These calculated values have been blurred a little, so none is exact

SiC (F-43m), Co on interstitial sites in charge state 0, 3C, unpaired electrons: 1 by approximate r2SCAN → migration barrier (in all three dimensions) 2.79 eV
α-quartz SiO2, Mg-on-Si substitution immediately neighbouring Mg occupying one Si site by approximate HSE06 (remark: Mg_Si–Mg_Si can rearrange into a lower defect) → transition level above valence band (-1/-2) 4.17 eV
β-Ga2O3 (C2/m), Be_Ga-Sn_Ga complex by approximate HSE06 → energy gain upon Be_Ga(0) + Sn_Ga(+1) → Be_Ga–Sn_Ga(+1) -0.3 eV
HfO2 (P21/c), Co(i) with charge +2, monoclinic, unpaired electrons: 1 by approximate r2SCAN (remark: If the spin changes on the way, to 3 unpaired electrons, the barrier in r2SCAN could be as low as 3.10 eV; If the spin changes on the way, to 3 unpaired electrons, the barrier in HSE06 could be as low as 2.89 eV) → diffusion barrier (along [1 0 1]) 3.21 eV
wurtzite GaN (P63mc), Mg on Ga's site next to S on N's site by approximate HSE06 → E_B (neutral) 3.53 eV
β-Si3N4, C_Si substitutional defect in the first coordination shell of the H_i defect by approximate HSE06 → binding energy for C_Si(0) + H_i(-1) → C_Si–H_i(-1) 1.34 eV
wurtzite AlN, Sc_Al substitution next to Si in place of one Al atom by approximate HSE06 → location of ε(0/-1) above the valence band edge 5.17 eV
bixbyite In2O3, 1NN complex of an extra F atom between lattice sites with an interstitial F atom by approximate HSE06 (remark: F_i–F_i can rearrange into a lower defect; F_i can rearrange into a lower defect) → binding energy (positive if they attract) (F_i(-1) + F_i(-1) → F_i–F_i(-2)) -0.58 eV